Crystal & Theory & Valence band offset E$_v$(film) − E$_v$(substrate) [eV] \\
\hline
AlP (110) [F$\bar{4}$3m]/Ba$_3$As$_{14}$ (010) [P2$_1$/c] heterointerface & ML-r²SCAN+rVV10 with HSE06 band edges & -0.43 \\
Nb$_2$O$_5$ (001) [C2/c]/AlP (110) [F$\bar{4}$3m] heterointerface & ML-r²SCAN+rVV10 with HSE06 band edges & -2.77 \\
NaInS$_2$ (10$\bar{1}$4) [R$\bar{3}$m]/NaMgF$_3$ (010) [Pnma] heterointerface & ML-r²SCAN+rVV10 with HSE06 band edges & 3.92 \\
BiI$_3$ (0001) [R$\bar{3}$]/MgS (100) [Fm$\bar{3}$m] heterointerface, coincidence cell 2 & ML-r²SCAN+rVV10 with HSE06 band edges & -0.88 \\
RbAgO (110) [I4/mmm]/PbS (100) [Fm$\bar{3}$m] heterointerface & ML-r²SCAN+rVV10 with HSE06 band edges & -1.47 \\
Fm-3m Xe(110) on F-43m InSb(100), fit 2 & ML-r²SCAN+rVV10 with HSE06 band edges & -3.83 \\
HfO$_2$ (100) [P4$_2$/nmc]/Ba$_2$BiSbO$_6$ (11$\bar{2}$0) [R$\bar{3}$] heterointerface & ML-r²SCAN+rVV10 with HSE06 band edges & -1.77 \\
Rb$_2$S (111) [Fm$\bar{3}$m]/Te (10$\bar{1}$0) [P3$_1$21] heterointerface & ML-r²SCAN+rVV10 with HSE06 band edges & -0.50 \\